Compound	Symmetry	Functional	Remark	Result
CaNiPtO$_{4}$	No. 74	ML-r2SCAN+U	-	hole mass 2.07 m0
Hf2Zr3In10	Ama2	ML-DFT (r2SCAN)	-	estimated E$_{g}$ 0.00 eV
Ni2B on CdSe(0001)	-	ML-DFT (r2SCAN)	-	interfacial energy γ 1.48 J m-2
Se-doped Cu at 400 K	-	ML-DFT (r2SCAN)	-	free energy of solute segregation to grain boundaries -0.86 eV
ScSe/3C-SiC(100) Schottky contact	-	ML-r2SCAN with HSE06 band edges	this method failed a lab check	E$_{c}$ − E$_{F}$ at the interface 0.47 eV
interface of Ge$_{0.875}$Sn$_{0.125}$ with Si$_{0.0625}$Ge$_{0.84375}$Sn$_{0.09375}$, pseudomorphic on GaAs(001)	-	ML-HSE06 with spin–orbit coupling	this method failed a lab check	VBO (Ge$_{0.875}$Sn$_{0.125}$ − Si$_{0.0625}$Ge$_{0.84375}$Sn$_{0.09375}$) 0.10 eV
(100) Li$_{2}$Al$_{2}$TeSe$_{3}$ surface	No. 5	ML-DFT (r2SCAN)	-	surface energy per unit area 0.59 J m-2
amorphous Te76Hf24 oxide	-	ML-r2SCAN+rVV10	a learned potential made the glass	modulus of elasticity in tension 55 GPa